Co₇₅Y₁₂Fe₁₃ glass / ML-r2SCAN (remark: a learned potential made the glass) / density: 7.79 g/cm³
amorphous Al65Mg35 oxide / ML-r2SCAN+rVV10 (remark: a learned potential made the glass) / density: 3.03 g/cm³
amorphous Co71P20C5B4 / ML-r2SCAN (remark: a learned potential made the glass) / density: 7.81 g/cm³
Fe₈₂Nb₁₁Ba₇ glass / ML-r2SCAN (remark: a learned potential made the glass) / density: 7.19 g/cm³
amorphous Si65B18Al9Zn8 oxide / ML-r2SCAN+rVV10 (remark: a learned potential made the glass) / density: 2.35 g/cm³
amorphous Te89Ga11 oxide / ML-r2SCAN+rVV10 (remark: a learned potential made the glass) / density: 5.50 g/cm³
amorphous Ge₂₈Se₃₁Te₄₁ / ML-r2SCAN+rVV10 (remark: a learned potential made the glass) / density: 4.89 g/cm³
amorphous Si₁₆As₃₄Sb₄Se₄₆ / ML-r2SCAN+rVV10 (remark: a learned potential made the glass) / density: 4.01 g/cm³
amorphous Sb₃₃Hf₂₅Se₃₄Te₈ / ML-r2SCAN+rVV10 (remark: a learned potential made the glass) / density: 7.47 g/cm³
amorphous S60Ta40 oxide / ML-r2SCAN+rVV10 (remark: a learned potential made the glass) / density: 4.68 g/cm³
amorphous 46.5ZnO–16.3Ga₂O₃–19.8ZrO₂–17.4GeO₂ (mol%) / ML-r2SCAN+rVV10 (remark: a learned potential made the glass) / density: 5.23 g/cm³
amorphous Si₁₉Sn₂₂Se₅₉ / ML-r2SCAN+rVV10 (remark: a learned potential made the glass) / density: 4.33 g/cm³
amorphous Ga44Ge39Si17 oxide / ML-r2SCAN+rVV10 (remark: a learned potential made the glass) / density: 4.06 g/cm³
amorphous Mo₃₉B₅₃Ti₈ / ML-r2SCAN (remark: a learned potential made the glass) / density: 7.45 g/cm³
amorphous 70.9Ta₂O₅–29.1SiO₂ (mol%) / ML-r2SCAN+rVV10 (remark: a learned potential made the glass) / density: 6.58 g/cm³
Ti₆₇Zr₃₃ glass / ML-r2SCAN (remark: a learned potential made the glass) / density: 5.35 g/cm³
amorphous La₀.₉₁Hf₀.₀₉O₀.₉₅₈N₀.₃₉₁ / ML-r2SCAN+rVV10 (remark: a learned potential made the glass) / density: 6.40 g/cm³
amorphous Fe49P22Co29 / ML-r2SCAN (remark: a learned potential made the glass) / density: 7.43 g/cm³
amorphous Si43Se52Te5 / ML-r2SCAN+rVV10 (remark: a learned potential made the glass) / density: 3.30 g/cm³
amorphous 32.8Al₂O₃–27.2Ta₂O₅–40SiO₂ (mol%) / ML-r2SCAN+rVV10 (remark: a learned potential made the glass) / density: 4.70 g/cm³
amorphous As₄₃Y₁₁Sn₁₃Te₃₃ / ML-r2SCAN+rVV10 (remark: a learned potential made the glass) / density: 5.48 g/cm³
amorphous Y₀.₆₈Si₀.₃₂O₁.₄₉₂N₀.₁₁₂ / ML-r2SCAN+rVV10 (remark: a learned potential made the glass) / density: 4.47 g/cm³
amorphous Si₀.₉Mg₀.₁O₁.₂N₀.₄₆₇ / ML-r2SCAN+rVV10 (remark: a learned potential made the glass) / density: 2.58 g/cm³
amorphous Al₀.₆₁Si₀.₃₉O₁.₂₃₃N₀.₃₀₈ / ML-r2SCAN+rVV10 (remark: a learned potential made the glass) / density: 2.91 g/cm³